BaO2S2SrZn2 (#156)
functional: ML-GW (G₀W₀@r2SCAN)
estimated energy band gap: 4.2 eV

BaLaRe6N12 (barium lanthanum rhenium nitride) (#189)
functional: ML-hybrid DFT (HSE06)
estimated energy band gap: 0.0 eV

Cs2O8P2W (#62)
functional: ML-hybrid DFT (HSE06)
estimated energy band gap: 2.4 eV

As2O14W3 (#1)
functional: ML-DD-r2SCANH with spin-orbit coupling
estimated energy band gap: 4.1 eV

KCaMnRuO6 (F-43m)
functional: ML-hybrid DFT (HSE06)
estimated energy band gap: 0.8 eV

Bi3Br17STl2 (#1)
functional: ML-hybrid DFT (HSE06)
estimated energy band gap: 2.2 eV

Na3Pu3SbS8 (R-3m)
functional: ML-hybrid DFT (HSE06)
estimated energy band gap: 0.0 eV

HgZn3Se4 (mercury zinc selenide) (#215)
functional: ML-GW (G₀W₀@r2SCAN)
estimated energy band gap: 1.8 eV

CuF6N2P (#198)
functional: ML-DD-RSH-CAM with spin-orbit coupling
estimated energy band gap: 9.5 eV

C13H16AgClN2 (#2)
functional: ML-hybrid DFT (HSE06)
estimated energy band gap: 4.0 eV

AuS4SiSnZn (#15)
functional: ML-hybrid DFT (HSE06)
estimated energy band gap: 2.0 eV

O8PbRb2Se2 (#166)
functional: ML-hybrid DFT (HSE06)
estimated energy band gap: 5.3 eV

Au6RhBr10 (gold rhodium bromide) (#2)
functional: ML-hybrid DFT (HSE06)
estimated energy band gap: 0.4 eV

Cd5H2I3K2Na3Se5 (#5)
functional: ML-hybrid DFT (HSE06)
estimated energy band gap: 2.8 eV

BaBrF7 (#205)
functional: ML-hybrid DFT (HSE06)
estimated energy band gap: 5.6 eV

GdYAg2O4 (gadolinium yttrium silver oxide) (#164)
functional: ML-hybrid DFT (HSE06)
estimated energy band gap: 3.7 eV